Estimates from a network trained on simulations.

With ML-r2SCAN meta-GGA, we obtain for TmHf<sub>2</sub>Ru<sub>3</sub> [R-3m, No. 166] an optical reflectivity R at 633 nm of 55 %.
Calculations on RbIr<sub>4</sub>Al<sub>3</sub>Sb [P4/nmm, No. 129] with ML-r2SCAN meta-GGA yield an optical reflectivity R at 633 nm of 47 %.
Calculations on YCu<sub>6</sub>As<sub>2</sub> [P4/mmm, No. 123] with ML-r2SCAN meta-GGA yield an optical reflectivity R at 633 nm of 55 %.
Calculations on Y<sub>4</sub>Co<sub>6</sub>Si<sub>2</sub>Ni<sub>3</sub>B<sub>6</sub> [I4/m, No. 87] with ML-r2SCAN meta-GGA yield an optical reflectivity R at 633 nm of 53 %.
Calculations on MgZrPt4B2 [P4/mmm] with ML-r2SCAN meta-GGA yield an optical reflectivity R at 633 nm of 55 %.
With ML-r2SCAN meta-GGA, we obtain for Sr<sub>2</sub>Li<sub>14</sub>CaAl<sub>7</sub>Ru<sub>5</sub>Rh<sub>10</sub> [I4/mmm, No. 139] an optical reflectivity R at 633 nm of 56 %.
With ML-r2SCAN meta-GGA, we obtain for Co2TbAs2 [I4/mmm] an optical reflectivity R at 633 nm of 48 %.
With ML-r2SCAN meta-GGA, we obtain for La<sub>2</sub>TaMg<sub>3</sub>P<sub>4</sub> [P-4m2, No. 115] an optical reflectivity R at 633 nm of 33 %.
With ML-r2SCAN meta-GGA, we obtain for Ga<sub>3</sub>Hf<sub>9</sub>Si [P6<sub>3</sub>/mmc, No. 194] an optical reflectivity R at 633 nm of 55 %.
With ML-r2SCAN meta-GGA, we obtain for CuGa2Al6 [Immm] an optical reflectivity R at 633 nm of 59 %.
Calculations on AlGa<sub>3</sub>Pd<sub>5</sub>Rh<sub>15</sub> [P-3m1, No. 164] with ML-r2SCAN meta-GGA yield an optical reflectivity R at 633 nm of 73 %.
With ML-r2SCAN meta-GGA, we obtain for Li<sub>12</sub>Zr<sub>4</sub>SiPt<sub>4</sub>N<sub>3</sub> [P4/mmm, No. 123] an optical reflectivity R at 633 nm of 49 %.
Calculations on Sr<sub>6</sub>La<sub>4</sub>Ag<sub>13</sub>Sn [I4mm, No. 107] with ML-r2SCAN meta-GGA yield an optical reflectivity R at 633 nm of 57 %.
Calculations on AuSb<sub>3</sub> [Cmmm, No. 65] with ML-r²SCAN+rVV10 yield an optical reflectivity R at 633 nm of 88 %.
With ML-r2SCAN meta-GGA, we obtain for Ga<sub>3</sub>Ni<sub>5</sub>Sn<sub>4</sub>Pt<sub>15</sub> [Pnma, No. 62] an optical reflectivity R at 633 nm of 62 %.
With ML-r2SCAN meta-GGA, we obtain for ordered Zr<sub>0.5</sub>Ti<sub>0.5</sub>Au<sub>2</sub> [P4/mmm, No. 123] an optical reflectivity R at 633 nm of 50 %.